Estimates, from a fitted model

# ML-estimated characteristic Debye temperature [K]; ML-estimated thermal conductivity λ [W/mK]
Ni3Fe0.75Al0.25 | 460 60
cubic GaCo0.9CrFe1.1 (F-43m) | 420 6.1
cubic SiCrCoRh (Fm-3m) | 400 12.2
GdRh3C0.89B0.11 | 320 6.2
ZnCe3Sb11 | 210 3.70
Sn0.498Ge0.332Ta0.155Te2 | 160 0.70
DyZnNi | 260 19.6
Bi0.91Sb0.09 | 120 7.3
CrSnTl3 | 120 5.8
LaAs2Ir2 | 260 9.9
orthorhombic FeGaC2N3F5 (Imma) | 330 2.07
Ba0.95Ti0.05Mn2As2 | 250 2.14
Sn6V6Te | 340 2.80
La0.96Ce0.04 | 140 9.0
Co0.93Fe1.07CrGa | 420 6.4
NiLi2 | 350 72